Properties predicted by machine learning for real and hypothetical materials (not first-principles results)

Calculations on P63/mmc Hf(0001) on C2/c Cu6Sn5(001) with ML-r2SCAN+rVV10 yield a contact potential difference Φ(Hf) − Φ(Cu6Sn5) of 0.15 eV.
Calculations on Li4AtCl5 (P3m1) with ML-r2SCAN+rVV10 shifted to the HSE06 gap yield a refractive index at 589 nm of 1.80.
With ML-DFT (r2SCAN), we obtain for PuRh4Al4 (P42/nmc) a B/G of 2.40.
With ML-DFT (r2SCAN), we obtain for YRhSn (P-62m) an Im ε_inter at ħω = 2 eV of 16.2.